# Neural-network predictions for known or invented materials

Calculations on the interface of strontium zirconate with CaxPb1−xSnO3 (x = 0.5), pseudomorphic on YInO3(001) with an ML model of a dielectric-dependent hybrid + SOC (remark: this method failed a lab check) yield an Ev(SrZrO3) - Ev(Ca0.5Pb0.5SnO3) of -1.2 eV.

Calculations on InP4O10·4H2O (P-1) with ML-r2SCAN+U yield a mh* of 12 m0.